Estimates, from a fitted model

Columns: ML-estimated band gap [eV]; ML-estimated T_m [kelvin]; ML-estimated static dielectric constant; ML-estimated bulk modulus [gigapascals]; ML-estimated Debye temperature [kelvins]
Sr0.96Ba0.04O | 5.5, 2592, 15.1, 90, 410
EuZnCdSb2 | 0.45, 1135, 21.9, 43, 190
Te0.38Se0.62 | 1.1, 618, 22.8, 19, 160
LaRbSiS4 | 3.9, 1363, 10.7, 26, 230
NaSm2C2O6F [P63/mmc] | 4.8, 1430, 11.5, 90, 400
VI0.46Br0.54 | 1.6, 1130, 7.7, 25, 170
SnAg2CdSe4 | 1.1, 1084, 10.8, 45, 170
Co0.6Mg0.4O | 3.1, 2008, 12.8, 170, 610
Ba4As2.57P0.03 | 0.8, 1586, 23.9, 33, 170
InBa3P3 | 1.1, 1457, 18.0, 38, 220
AgPSe6 | 2.0, 621, 10.2, 21, 160
Ca0.9Eu0.1O6 | 2.1, 593, 6.6, 24, 290
Ga0.8In0.2P | 2.2, 1479, 11.4, 80, 410
ScO6Ta0.2Sb0.8Sr2 [P21/c, no. 14] | 3.8, 2342, 20.8, 160, 520
TaGaSr2Se6 | 1.4, 1325, 18.6, 44, 200
Cu0.42Bi1.9In0.1Se3 | 0.71, 948, 49.2, 40, 160
K2TiTl2Te4 | 1.1, 947, 15.6, 16, 120
TiSeCl4 | 2.2, 437, 7.3, 11, 160
Pr2Ge2Te2O5 | 1.9, 1409, 13.0, 57, 250
SnAg8Te6 | 0.51, 1014, 17.6, 42, 140
Cu2BaGeO4 | 2.4, 1372, 10.9, 79, 320
Na2Ga1.99Sc0.01SnS6 | 2.7, 962, 8.4, 25, 230
K0.83Ag0.17Ga5S8 | 3.1, 1272, 9.6, 40, 280
Be2CaSb2 | 0.69, 1476, 16.5, 57, 320